According to ML-r²SCAN+rVV10 with HSE06 band edges, P63/mmc AuSn(10-11) on I-42m Cu2CdSnS4(001) (remark: this method failed a lab check) has a Schottky barrier to the conduction band of 0.08 eV.
According to ML-r²SCAN+rVV10 with HSE06 band edges, the hexagonal Co(0001)/tetragonal AlInP2(100) [zincblende (110)] contact (remark: this method failed a lab check) has a Schottky barrier to the conduction band of 0.78 eV.
At the ML-r²SCAN+rVV10 with HSE06 band edges level, the cubic ScSe(100)/cubic SrS(100) contact (remark: this method failed a lab check) shows a Schottky barrier to the conduction band of 0.39 eV.
At the ML-r²SCAN+rVV10 with HSE06 band edges level, the α-Ga(001)/rhombohedral CaSnF6(01-12) contact (remark: this method failed a lab check) shows a Schottky barrier to the conduction band of 0.87 eV.
According to ML-r²SCAN+rVV10 with HSE06 band edges, the hexagonal V2AlC(0001)/monoclinic As2S3(010) contact (remark: this method failed a lab check) has a Schottky barrier to the conduction band of 1.69 eV.
According to ML-r²SCAN+rVV10 with HSE06 band edges, the hexagonal V2AlC(0001)/hexagonal Si3N4(10-10) contact (remark: this method failed a lab check) has a Schottky barrier to the conduction band of 3.13 eV.
At the ML-r²SCAN+rVV10 with HSE06 band edges level, the cubic CoSi(110)/orthorhombic Ca3VN3(010) contact (remark: this method failed a lab check) shows a Schottky barrier to the conduction band of 0.98 eV.
According to ML-r²SCAN+rVV10 with HSE06 band edges, the orthorhombic NiSi(111)/tetragonal AlGaAs2(100) [zincblende (110)] contact (remark: this method failed a lab check) has a Schottky barrier to the conduction band of 1.02 eV.
According to ML-r²SCAN+rVV10 with HSE06 band edges, the monoclinic HfTe3(10-1)/β-BaCu4S3(010) contact (remark: this method failed a lab check) has a Schottky barrier to the conduction band of 0.51 eV.
At the ML-r²SCAN+rVV10 with HSE06 band edges level, the AlB2-type ThNi2(10-10)/tetragonal Ba2OTe(001) contact (remark: this method failed a lab check) shows a Schottky barrier to the conduction band of 0.51 eV.
At the ML-r²SCAN+rVV10 with HSE06 band edges level, the face-centered cubic Al(110)/wurtzite-stannite Cu2CdSiS4(110) contact (remark: this method failed a lab check) shows a Schottky barrier to the conduction band of 0.99 eV.
According to ML-r²SCAN+rVV10 with HSE06 band edges, the cubic YMg(100)/monoclinic Lu2WO6(001) contact (remark: this method failed a lab check) has a Schottky barrier to the conduction band of 0.49 eV.
According to ML-r²SCAN+rVV10 with HSE06 band edges, the hexagonal Ti(10-11)/cubic SrO(100) contact, lattice match 2 (remark: this method failed a lab check) has a Schottky barrier to the conduction band of 0.36 eV.
At the ML-r²SCAN+rVV10 with HSE06 band edges level, the C49 HfGe2(010)/trigonal La2O3(0001) contact (remark: this method failed a lab check) shows a Schottky barrier to the conduction band of 1.37 eV.
At the ML-r²SCAN+rVV10 with HSE06 band edges level, I41md NbP(001) on Pnma BaSi2O5(100), fit 2 (remark: this method failed a lab check) shows a Schottky barrier to the conduction band of 1.13 eV.
At the ML-r²SCAN+rVV10 with HSE06 band edges level, the orthorhombic Cr3C2(100)/orthorhombic perovskite YScO3(100) contact (remark: this method failed a lab check) shows a Schottky barrier to the conduction band of 2.21 eV.
According to ML-r²SCAN+rVV10 with HSE06 band edges, the rutile-type IrO2(101)/cubic InAs(100) contact (remark: this method failed a lab check) has a Schottky barrier to the conduction band of -0.10 eV.
According to ML-r²SCAN+rVV10 with HSE06 band edges, Fm-3m Pb(110) on Fm-3m PbS(100) (remark: this method failed a lab check) has a Schottky barrier to the conduction band of -0.22 eV.
At the ML-r²SCAN+rVV10 with HSE06 band edges level, the body-centered cubic W(110)/hexagonal Al5C3N(0001) contact (remark: this method failed a lab check) shows a Schottky barrier to the conduction band of 0.57 eV.
At the ML-r²SCAN+rVV10 with HSE06 band edges level, the cubic RuAl(110)/orthorhombic NaAlF4(010) contact (remark: this method failed a lab check) shows a Schottky barrier to the conduction band of 3.35 eV.
At the ML-r²SCAN+rVV10 with HSE06 band edges level, the cubic V3Sb(100)/rhombohedral BaTiO3(11-20) contact (remark: this method failed a lab check) shows a Schottky barrier to the conduction band of 0.25 eV.
According to ML-r²SCAN+rVV10 with HSE06 band edges, the CaF2-type NiSi2(110)/orthorhombic LiB3O5(100) contact (remark: this method failed a lab check) has a Schottky barrier to the conduction band of 2.98 eV.
According to ML-r²SCAN+rVV10 with HSE06 band edges, the hexagonal Pt2Ge(10-10)/cubic KBr(100) contact (remark: this method failed a lab check) has a Schottky barrier to the conduction band of 2.62 eV.
At the ML-r²SCAN+rVV10 with HSE06 band edges level, the bcc Cr(100)/orthorhombic GeAsSe(001) contact (remark: this method failed a lab check) shows a Schottky barrier to the conduction band of 1.35 eV.
At the ML-r²SCAN+rVV10 with HSE06 band edges level, the 3C-Ag(111)/tetragonal AgAlS2(101) contact (remark: this method failed a lab check) shows a Schottky barrier to the conduction band of 1.53 eV.
At the ML-r²SCAN+rVV10 with HSE06 band edges level, Pm-3m Cu3Au(110) on R-3 CaPdF6(01-12) (remark: this method failed a lab check) shows a Schottky barrier to the conduction band of 0.90 eV.
According to ML-r²SCAN+rVV10 with HSE06 band edges, the tetragonal FePd(001)/tetragonal Ba2OTe(001) contact (remark: this method failed a lab check) has a Schottky barrier to the conduction band of 0.23 eV.
At the ML-r²SCAN+rVV10 with HSE06 band edges level, the α-Tl(0001)/cubic K2PdCl6(100) contact (remark: this method failed a lab check) shows a Schottky barrier to the conduction band of 0.50 eV.
According to ML-r²SCAN+rVV10 with HSE06 band edges, the oP10-CrB4(001)/ε-ZnO2H2(001) contact (remark: this method failed a lab check) has a Schottky barrier to the conduction band of 1.27 eV.
At the ML-r²SCAN+rVV10 with HSE06 band edges level, I4/mcm W5Si3(100) on Pm-3m SrTiO3(100) (remark: this method failed a lab check) shows a Schottky barrier to the conduction band of 0.31 eV.
At the ML-r²SCAN+rVV10 with HSE06 band edges level, the tetragonal NbP(001)/cubic Ge(110) contact (remark: this method failed a lab check) shows a Schottky barrier to the conduction band of 0.77 eV.
At the ML-r²SCAN+rVV10 with HSE06 band edges level, the hexagonal TiB2(10-12)/defect chalcopyrite ZnAl2Te4(100) contact (remark: this method failed a lab check) shows a Schottky barrier to the conduction band of 1.43 eV.